Estimates for ideal, clean interfaces

Pm-3m NbIr3(100) on I41md NbP(001); estimated r²SCAN+rVV10; work of separation 5.3 J/m²
Zr5Te4(110) (I4/m)/tantalum carbide (100) (Fm-3m) interface; estimated r²SCAN+rVV10; work of separation 1.3 J/m²
C2/m Pt3Si(10-1) on P-4m2 CdZnTe2(100) [zincblende (110)]; estimated r²SCAN+rVV10 (remark: this method failed a lab check: work of separation); work of separation 1.3 J/m²
platinum(110) (Fm-3m)/yttrium disilicate (110) (C2/m) interface; estimated r²SCAN+rVV10 (remark: this method failed a lab check: work of separation); work of separation 1.4 J/m²
Pm-3m RuAl(110) on Fm-3m Co2MnSn(100); estimated r²SCAN+rVV10; work of separation 4.4 J/m²
ruthenium(10-11) (P6_3/mmc)/chromium tetraboride (001) (Pnnm) interface; estimated r²SCAN+rVV10; work of separation 5.2 J/m²
aluminum diboride (10-11) (P6/mmm)/PZT 50/50 (100) (I4mm) [perovskite (110)] interface; estimated r²SCAN+rVV10 (remark: this method failed a lab check: work of separation); work of separation 1.8 J/m²
titanium hydride (101) (I4/mmm)/strontium stannate (001) (Pnma) interface; estimated r²SCAN+rVV10 (remark: this method failed a lab check: work of separation); work of separation 2.1 J/m²
P6/mmm YSi2(11-20) on Fm-3m LaH2(111); estimated r²SCAN+rVV10; work of separation 1.9 J/m²
P63/mmc Pt2Si3(0001) on Pm-3m BaNbO3(100); estimated r²SCAN+rVV10; work of separation 1.6 J/m²
Ba2NF(0001) (R-3m)/SrZnF4(112) (I4_1/a) interface; estimated r²SCAN+rVV10; work of separation 1.2 J/m²
Pm-3n Nb3Te(100) on P-4m2 AlInP2(001) [zincblende (100)]; estimated r²SCAN+rVV10 (remark: this method failed a lab check: work of separation); work of separation 2.6 J/m²